Surrogate-model predictions

Task: estimate the ML-estimated r2SCAN+rVV10 result for the hafnium disilicide (021) (Cmcm)/vanadium (100) (Im-3m) interface.
Answer: W_sep 4.21 J m⁻²

Q: What does ML-estimated r2SCAN+rVV10 give for the CZTS (001) (I-4)/sodium magnesium fluoride (010) (Pnma) interface?
A: The W_sep is 0.7 J m⁻².

Task: estimate the ML-estimated r2SCAN+rVV10 result for P63/mmc Tm(0001) on Pbam Ru5Si3(110).
Answer: W_sep 4.35 J m⁻²

Q: What does ML-estimated r2SCAN+rVV10 give for the nickel monoaluminide (111) (Pm-3m)/barium hexafluorosilicate (10-10) (R-3m) interface (remark: this method failed a lab check: work of separation)?
A: The W_sep is 0.38 J m⁻².